Properties predicted by machine learning for real and hypothetical materials (not calculations):

| compound | space group | case | theory | remark | result |
|---|---|---|---|---|---|
| Al$_{0.5}$Ga$_{0.5}$As/AlP grown on Al$_{0.75}$Ga$_{0.25}$P(001) | - | - | ML-HSE06 + SOC | this method failed a lab check | valence-band edge of the first layer above that of the second layer 1.04 eV |
| Si0.8125Ge0.1875/Si0.46875Ge0.53125 on Si0.5Ge0.5(001) | - | - | ML-HSE06 + SOC | this method failed a lab check | valence-band edge of the first layer above that of the second layer -0.20 eV |
| a-Ga–Ge–Te (16 at.% Ga, 45 at.% Ge and 39 at.% Te) | - | - | ML-r2SCAN with HSE06's shift | a learned potential made the glass; this method failed a lab check | predicted band gap energy by the Tauc method 0.54 eV |
| amorphous Se33Ga31P27Zr9 oxide | - | - | ML-r2SCAN+rVV10 | a learned potential made the glass | ΔE$_{f}$ -2.00 eV/atom |
| CaTiW(PO4)3 | Cc | at 300 K | ML-r2SCAN+U | - | isotopically pure lattice thermal conductivity 1.30 W/(m K) |
| film of YSe on α-Ga$_{2}$O$_{3}$ (0001) | - | - | ML-r2SCAN with HSE06 band edges | this method failed a lab check | barrier height Φ$_{Bn}$ 0.27 eV |
| In$_{0.5}$Ga$_{0.5}$As$_{0.5}$P$_{0.5}$/In$_{0.1875}$Al$_{0.75}$Ga$_{0.0625}$As$_{0.8125}$Sb$_{0.1875}$ grown on InP(001) | - | - | ML-HSE06 + SOC | this method failed a lab check | conduction-band edge of the second layer above that of the first layer 0.61 eV |
| CsCu$_{2}$PS$_{4}$ | Pmn2$_{1}$ | - | ML-r2SCAN | - | valence-band hole effective mass 1.55 m₀ |
| RbSc2VO6 | R-3 | - | ML-PBE0 | - | static dielectric constant ε$_{0}$ 17.1 |
| AgGaSiS$_{4}$ | I$\bar{4}$ | - | ML-r2SCAN+rVV10, without spin-orbit coupling | - | electron band mass 0.35 m₀ |
| yttrium oxyborate | Cmc2$_{1}$ | - | ML-HSE06 | - | predicted E$_{gap}$ 6.09 eV |
| Cd$_{7}$CoCr$_{22}$S$_{40}$ | C2 | Co monovacancy | ML-HSE06 | further charges may be stable | (0/−) level relative to the valence band maximum 0.65 eV |
| Y$_{2}$Si$_{2}$Se$_{7}$ | P2$_{1}$/m | - | ML-r2SCAN | - | average lattice thermal conductivity κ$_{L}$ at 300 K without isotope scattering (Boltzmann transport equation, r2SCAN) 0.91 W/(m K) |
| crystalline NbZr/a-Al$_{2}$O$_{3}$, with 4.5 interfacial O atoms per nm² | - | - | ML-r2SCAN | a learned potential made the glass; this method failed a lab check | eWF 3.69 eV |
| lanthanum oxide fluoride | P4/nmm | S substitutional on F, growth conditions most conducive to defect formation | ML-r2SCAN with HSE06 band edges | further charges may be stable | defect formation energy at mid-gap 0.98 eV |
| ordered Cd$_{0.5}$Zn$_{0.5}$S | Pna2$_{1}$ | antisite S on the Cd sublattice | ML-HSE06 | further charges may be stable | (0/−) level relative to the valence band maximum 1.83 eV |
| Zn$_{3}$Mo/a-HfSiO$_{4}$ | - | - | ML-r2SCAN | a learned potential made the glass; this method failed a lab check | eWF 4.08 eV |
| In$_{2}$HfO$_{5}$ | I4$_{1}$/amd | (103) surface | ML-r2SCAN | - | VBM depth below vacuum 6.66 eV |
| HfAlB2 | Pnma | (101) surface | ML-r2SCAN | - | E$_{surf}$ 2.18 J/m^2 |
| HfTa$_{6}$Mo$_{2}$ | C2/m | - | ML-r2SCAN | - | predicted E$_{gap}$ 0.00 eV |
| amorphous Si84Cu13Al3 oxynitride with 24% N | - | - | ML-r2SCAN with HSE06's shift | a learned potential made the glass; this method failed a lab check | predicted band gap energy by the Tauc method 4.50 eV |
| Sr$_{3}$Ga$_{2}$Ge$_{2}$ | Immm | - | ML-r2SCAN | - | predicted E$_{gap}$ 0.00 eV |
| a-SiMgTaO$_{x}$ (Si:Mg:Ta = 48:27:25) | - | - | ML-r2SCAN | a learned potential made the glass | formation energy E$_{f}$ -2.93 eV/atom |
| distrontium zinc disilicate | Imma | - | ML-r2SCAN | without LO-TO splitting | highest optical phonon frequency at Γ 1034 cm^-1 |
| Ru (11$\bar{2}$0)/single-layer MoSSe (S side down) contact | - | - | ML-r2SCAN+rVV10 with HSE06 band edges | this method failed a lab check | barrier height Φ$_{Bn}$ 0.85 eV |
| CsGaTe$_{2}$ | C2/c | (001) surface, from the bulk band edges | ML-HSE06 | - | VBM depth below vacuum 4.80 eV |
| a-InSnGeO$_{x}$ (In:Sn:Ge = 44:37:19) | - | - | ML-r2SCAN+rVV10 | a learned potential made the glass | mass density (ρ) 6.34 g/cm^3 |
| Ti$_{4}$GaSb$_{2}$ | P$\bar{6}$ | neutral Sb monovacancy, under antimony-rich conditions | ML-r2SCAN | - | formation energy 3.77 eV |
| Pb$_{7}$Bi$_{4}$Te$_{11}$Se$_{2}$ | C2/m | - | ML-r2SCAN+rVV10 | - | predicted E$_{gap}$ 0.67 eV |
| Fe–Ge–B amorphous alloy (79 at.% Fe, 11 at.% Ge and 10 at.% B) | - | - | ML-r2SCAN | a learned potential made the glass; the modulus is about 15% above a fully relaxed glass's | tensile modulus 142 GPa |
| K$_{2}$CuP | Cmcm | (110) surface | ML-r2SCAN | - | E$_{surf}$ 0.36 J/m^2 |
| Li4IBrCl2 | Pmn21 | - | ML-r2SCAN+rVV10 | - | electron band mass 0.43 m₀ |